Neither calculated nor measured, every value below is a machine-learned model's estimate of what the named method would find. Some random noise has been added.

The ML-estimated r2SCAN result for the energy of segregation (dopant at the optimal interface site minus dopant in the semiconductor) of Zn on Si(001) with an extra S atom between lattice sites at the interface (remark: an idealized interface) is about -2.4 eV.
System: a vacancy decorated with three Te on adjacent substitutional sites in Ge with an interstitial Hf atom attached (remark: all defects neutral); functional: ML-estimated HSE06; stepwise interstitial binding energy: 1.9 eV.
The predicted dopant segregation energy for S substituting for Ge at the interface of Ge(111) with an overlayer of Hf3Si2 (U3Si2 type) (remark: an idealized interface), using ML-estimated r2SCAN, is -3.4 eV.
The short answer is that the ML-estimated HSE06 neutral-pair binding energy for an added Zr atom on top of the layer as a nearest neighbour of a single H atom replacing Se in monolayer WSe2 is 2.7 eV.
What does ML-estimated HSE06 give for the attachment energy (one extra neutral interstitial joining a neutral cluster, positive if bound) of a cluster of two Be substituted next to a vacancy in Si (Fd-3m) after capturing vanadium at an interstitial site? 2.1 eV.
For interstitial C at an interface site in the LaB6 (relaxed from COD 2104747)/Si(001) stack (remark: an idealized interface), ML-estimated r2SCAN gives the segregation energy per atom (most stable interface position minus a position inside the semiconductor) as -2.9 eV.
Q: What is the ML-estimated r2SCAN segregation energy for one C atom in an interstitial position at the interface of Si(111) with an overlayer of Pt2Sn3 (remark: an idealized interface)? A: about -1.3 eV.
Result for Ni(111) on RuO2(110) (rutile structure) with O at 1/2 monolayer coverage trapped beneath the film (remark: not checked against measurements), ML-estimated r2SCAN level, relaxed separation work: 0.9 J/m².
